Approximate values from a learned model (not first-principles results):

We ran ML-DFT (r2SCAN) on a (001) slab of Pt₅Ta₅Te₈ (P2₁/c, #14) and found that its r2SCAN-calculated adsorption energy E_ads for OOH is 4.01 eV. We ran an ML model of the study of adsorption in HSE06 (starting from r²SCAN's structures) on a (100) slab of Ag₅Au₆Mg (Cmmm, #65) and found that its ΔE_ads(CO) at the HSE06 level is -0.33 eV. We ran ML-DFT (r2SCAN) on a (123) slab of Cu₈Sn₂Zn (Immm, #71) and found that its r2SCAN-calculated adsorption energy E_ads for CH₃ is 0.77 eV. We ran ML-RPBE on the (10-10) surface of Zr6InBi2 (P-62m) and found that its RPBE ΔE_ads(*H) is -1.14 eV. When a (100) slab of Ge₂Mo₃Ti (Cmmm, #65) is calculated with ML-RPBE, the adsorption energy of CO calculated with the RPBE functional is -1.88 eV. We ran ML-RPBE on a (112̄0) slab of InO₆RhZn₃ (R3m, #160) and found that its adsorption energy of OOH calculated with the RPBE functional is 3.53 eV. When a (102) slab of Ni₆SiSn (P4/mmm, #123) is calculated with ML-RPBE, the adsorption energy of CO calculated with the RPBE functional is -1.79 eV. We ran ML-RPBE on the (013) surface of InSbS2 (Pnma) and found that its RPBE ΔE_ads(*H) is 0.55 eV. We ran an ML model of the study of adsorption in HSE06 (starting from r²SCAN's structures) on a (010) slab of CoCu₂In₂S₅ (Cm, #8) and found that its O adsorption energy (HSE06) is 2.15 eV. When a (010) slab of O₇RbV₃ (C2/m, #12) is calculated with an ML model of the study of adsorption in HSE06+D4 (starting from r²SCAN's structures), the adsorption energy E_ads of OH calculated using HSE06 with the D4 dispersion correction is 0.24 eV. When a (001) slab of GaLaO₆W (P2₁, #4) is calculated with an ML model of the study of adsorption in HSE06+D4 (starting from r²SCAN's structures), the adsorption energy E_ads of OH calculated using HSE06 with the D4 dispersion correction is 1.85 eV. When the (11-2) surface of Bi2P3Ir9Pt6 (C2/c) is calculated with ML-RPBE, the adsorption energy of CO calculated with the RPBE functional is -1.97 eV. We ran ML-DFT (r2SCAN) on a (110) slab of CaPd₂Zn₂ (I4/mmm, #139) and found that its r2SCAN-calculated adsorption energy E_ads for H₂O is -0.74 eV. We ran ML-RPBE on a (101) slab of NbPd₂ (Immm, #71) and found that its adsorption energy of CO calculated with the RPBE functional is -1.36 eV. We ran ML-RPBE on a (112̄1) slab of Ca₂NiSi₃ (P6/mmm, #191) and found that its RPBE ΔE_ads(*H) is -0.49 eV. We ran ML-DFT (r2SCAN) on a (0001) slab of CaPd₃ (P6₃/mmc, #194) and found that its r²SCAN adsorption energy of F is -1.38 eV. We ran ML-DFT (r2SCAN) on the (10-1) surface of V3CoTePt2O8 (P21/m) and found that its r²SCAN adsorption energy of H is -0.55 eV. We ran ML-RPBE on a (312̄) slab of S₅Sc₄Ta (C2/m, #12) and found that its RPBE ΔE_ads(*O) is -1.48 eV. When the (0001) surface of Ti2PtB3 (R-3m) is calculated with ML-DFT (r2SCAN), the r²SCAN adsorption energy of F is 0.39 eV. When a (101) slab of B₂HfNb (Amm2, #38) is calculated with ML-RPBE, the RPBE ΔE_ads(*O) is -2.31 eV. We ran ML-RPBE on a (010) slab of La₇P₅Sb (Cmcm, #63) and found that its RPBE ΔE_ads(*H) is -0.62 eV. When a (011̄8) slab of GeS₅V₂ (R3̄m, #166) is calculated with an ML model of the study of adsorption in HSE06+D4 (starting from r²SCAN's structures), the adsorption energy E_ads of CO calculated using HSE06 with the D4 dispersion correction is -0.68 eV. When a (141) slab of Ni₅Pt₃ (Immm, #71) is calculated with ML-RPBE, the RPBE ΔE_ads(*H) is -0.38 eV. We ran ML-RPBE on a (110) slab of GeSe (Fm3̄m, #225) and found that its RPBE ΔE_ads(*H) is 0.88 eV.